formula	space group	system	method	remark	result
C9H14ClNO6	C2/c	-	ML-r2SCAN+rVV10	-	electron effective mass m* 7.7 m0
triclinic In2OF3	P-1, no. 2	-	ML-r2SCAN+U	-	electron effective mass m* 0.48 m0
tetragonal InNb2	I4/mmm, no. 139	(112) surface plane	ML-r²SCAN	-	E_surf 1.93 J m-2
orthorhombic NbCd2N3	Cmc2_1, no. 36	(010) surface plane	ML-r2SCAN+rVV10	-	VBM depth below vacuum 4.89 eV
monoclinic KSi2As3	C2/c, no. 15	-	ML-r²SCAN	-	bulk elastic modulus 35.5 GPa
CaSO4 (100) (Cmcm)/Ru2Si (001) (Pnma)	-	-	ML-r2SCAN+rVV10	this method failed a lab check	ideal work of separation 0.61 J m-2
Mo2N	P63/mmc	-	ML-r²SCAN	-	mean linear CTE at 300 K 5.1 ppm/K
CuZn (110)–ML SnSe2 interface	-	-	ML-r2SCAN+rVV10 with HSE06 band edges	this method failed a lab check	n-SBH 0.28 eV
GaP (001)–Ni3Sn4 interface	-	-	ML-r2SCAN with HSE06 band edges	this method failed a lab check	n-SBH 1.30 eV
Ni3Pt2	I4/mmm	(211) surface	ML-GGA-PBEsol	-	work function 4.97 eV
rhombohedral Sn2Ca3O7	R3m, no. 160	-	ML-r²SCAN	-	κL (avg., isotopically pure, 300 K, r2SCAN-BTE) 4.6 W/m-K
orthorhombic Au2BaTe2	Fmmm, no. 69	-	ML-r2SCAN+rVV10	-	formation enthalpy -0.79 eV per atom
monoclinic GaZnLa4N	Pm, no. 6	-	ML-r²SCAN	-	bulk elastic modulus 50.3 GPa
Si (111)–Ti2Pd interface, with interfacial B	-	-	ML-r²SCAN	-	interfacial energy γ -0.02 J m-2
tetragonal Au3Pt3Fe2Cr2Mn7	P-4m2, no. 115	-	ML-GGA-PBEsol	-	intrinsic resistivity at 300 K 30.8 μΩ cm
TcMo7Ir23	P63/mmc	-	ML-r²SCAN	without LO-TO splitting	ω_max(Γ) 236 cm^-1